ML-r2SCAN+rVV10 predicts that Ge10Se17S73 glass (at.%) (remark: a learned potential made the glass) has a formation energy of 0.00 eV/atom.

ML-HSE06 hybrid DFT gives N substituting for O (NO) in calcium pyrotantalate (C2/m, No. 12) (remark: further charges may be stable) a transition level above valence band (0/-1) of 2.33 eV.

ML-r2SCAN meta-GGA gives the (201) face of titanium aluminum germanide TiAlGe (Pnma, No. 62) a work function of 4.23 eV.

ML-RPBE gives the (112) face of InTlSc4Te9Se5 (P-4m2, No. 115) an adsorption energy of OH by RPBE of -0.26 eV.

ML-r2SCAN+rVV10 gives Sr(111) on ZnTiO3(0001) (ilmenite structure) (remark: this method failed a lab check) a work of separation of 2.10 J/m².

ML-r2SCAN+rVV10 predicts that (HfO2)0.62(WO3)0.38 glass (remark: a learned potential made the glass) has a density of 7.53 g/cm³.

ML-r2SCAN+U gives Mo3Mn4La3Ca2O18 (Fddd, No. 70) a hole mass of 3.09 m_e.

ML-r2SCAN+rVV10 with HSE06 band edges predicts that Ru (10-11)/monolayer Bi2Te3 (remark: this method failed a lab check) has an electron barrier of -0.60 eV.

ML-r2SCAN meta-GGA predicts that intermetallic TbGaNi3Ir2 (P4mm, No. 99) has a shear modulus of 73 GPa.

ML-r2SCAN meta-GGA gives a neutral Pt vacancy (VPt) in copper platinum phosphide CuPtP (P-62m, No. 189) (Pt-rich regime) a formation energy of 0.50 eV.

ML-r2SCAN+rVV10 with HSE06 band edges predicts that a BaSiO3 (001)/polar orthorhombic ZrO2 (110) stack has a valence offset (film less substrate) of -0.82 eV.

ML-r2SCAN meta-GGA predicts that the CoSi2/ZnSe (110) interface has an interface energy of 1.72 J/m².